Estimates for ideal, clean interfaces

| Formula | Theory | Work of separation [J/m²] |
|---|---|---|
| P3221 SiO2(10-10)/R-3 CaMgC2O6(10-11) stack | ML-predicted r2SCAN+rVV10 | 1.6 |
| R-3m Ti5Al2C3(0001) on P21/m Ir4Si5(001) | ML-predicted r2SCAN+rVV10 | 4.6 |